Estimates, from a fitted model

For each compound: ML-estimated elastic constant c11 [GPa]; ML-estimated atomic volume [Å^3]; ML-estimated thermal conductivity [W/(m K)]; ML-estimated Young modulus [GPa]
KYbSiO4 193 13.78 3.86 126
NdCu1.06As1.97Sb0.03 151 19.75 13.6 101
Ge(MoO4)2 [P213, no. 198] 106 14.87 3.84 71
Al0.8Pd6.32W0.704Mo0.176 264 14.49 21.1 198
Mo3Sb3.5Te3.5 166 23.3 3.74 140
Al0.01Ga0.99 91 19.39 48.3 89
CeNiSb4AsO7 128 16.47 1.63 90
Ba0.97Mn0.03O2H2 64 12.81 2.67 42.6